compound, space group, system, functional, close anti-site pair energy [eV]
LiMnPaS4, Imma, "Pa and Li on each other's sites, charge: 0", ML-r2SCAN meta-GGA, 1.2
tetragonal ordered ZnTe₀.₂S₀.₈, I-4m2, "(Te_Zn + Zn_Te) defect complex, charge: 0", ML-r2SCAN meta-GGA, 5.2